a-Mg₃₄Sb₂₃Se₃₆Te₇ | ML-r2SCAN+rVV10 (remark: a learned potential made the glass) | formation energy -0.8 eV/atom
Er₃Ga₂ [P4/mbm] | ML-r2SCAN | plasma frequency 2.5 eV
ScGaAs₂Se₆ [I4mm], point defect V_{Ga} | ML-r2SCAN+rVV10 with HSE06 band edges (remark: further charges may be stable) | transition level above valence band (0/-1) 0.3 eV
TlSrIO₆ [P312] | ML-r2SCAN | hole mass 9 m_e
Zr₅Pb₃/AlGaN₂ (0001) metal-semiconductor junction | ML-r2SCAN | interface energy 0.7 J/m²
CsSi₃P₂ [Fdd2], at 300 K | ML-r2SCAN+rVV10 | isotopically pure lattice thermal conductivity 2.3 W/(m K)
In₅SnAs₃Te [C222₁], (101) surface | ML-r2SCAN+rVV10 | ionization potential 5.0 eV
BaRh₂Sn₂ [I4/mmm], Rh_Sn + Sn_Rh antisite pair, charge: 0 | ML-r2SCAN | energy to exchange two nearby atoms 3.0 eV